Formula; Space group; Case; Method; Remark; Ionization energy [eV]
(100)-oriented GaSnSbO6 surface; Cmmm, orthorhombic; from the bulk band edges; ML-HSE06; -; 9.1
CuSnO3; P4mm; (210) surface, from the bulk band edges; ML-r2SCAN; -; 6.4
(100)-oriented Cu2CdO4 surface; I4_1/amd, tetragonal; from the bulk band edges; ML-r2SCAN+U; -; 6.6
(010)-oriented Sr2AlSbO5 surface; Pca2_1, orthorhombic; from the bulk band edges; ML-HSE06; -; 4.8
Ca3YScS6; R-3c; (11-20) surface, from the bulk band edges; ML-r2SCAN+rVV10; -; 4.7
(100)-oriented ordered K0.5Li0.5YO2 surface; Cmcm, orthorhombic; from the bulk band edges; ML-HSE06; -; 5.2
(041)-oriented Ba3PaF10 surface; Cmcm, orthorhombic; from the bulk band edges; ML-r2SCAN; -; 3.4
(101)-oriented CaAc2PdO5 surface; P4/mbm, tetragonal; from the bulk band edges; ML-r2SCAN; -; 4.2
(001)-oriented SnYBS4 surface; P2_1, monoclinic; from the bulk band edges; ML-HSE06; -; 5.8
(001)-oriented TlF3 surface; Pnma, orthorhombic; from the bulk band edges; ML-HSE06; -; 11.2
ZnO; C2/c; (111) surface, from the bulk band edges; ML-r2SCAN+U; -; 5.8
Ca2MnOs2O8; C2/c; (11-1) surface, from the bulk band edges; ML-r2SCAN+U; -; 4.3
Sr2GaNbO6; I4/m; (100) surface, from the bulk band edges; ML-HSE06; -; 7.6
(102)-oriented K2ZnSnSe4 surface; I-42m, tetragonal; from the bulk band edges; ML-r2SCAN+rVV10; -; 5.1
(010)-oriented NiTeO4 surface; Pnc2, orthorhombic; from the bulk band edges; ML-HSE06; -; 9.0
(100)-oriented LiSnVO5 surface; C2/c, monoclinic; from the bulk band edges; ML-HSE06; -; 8.5
(001)-oriented Ba2Ge surface; Pnma, orthorhombic; from the bulk band edges; ML-r2SCAN; -; 2.0
Lu2FeS4; Fd-3m; (110) surface, from the bulk band edges; ML-r2SCAN; -; 5.2
(10-2)-oriented NH4AsO2 surface; P2_1/c, monoclinic; from the bulk band edges; ML-r2SCAN+rVV10; -; 5.2
(131)-oriented MnSnGeO5 surface; C2/c, monoclinic; from the bulk band edges; ML-HSE06; -; 7.2
(0001)-oriented K3Er(PO4)2 surface; P-3m1, trigonal; from the bulk band edges; ML-HSE06; 4f levels left out; 6.4
(0001)-oriented RbScCr2O8 surface; P-3m1, trigonal; from the bulk band edges; ML-r2SCAN; -; 6.3
(101)-oriented YNiFTe surface; P4/nmm, tetragonal; from the bulk band edges; ML-r2SCAN; -; 3.7
NiMnOH4; Pbcm; (001) surface, from the bulk band edges; ML-HSE06; -; 5.3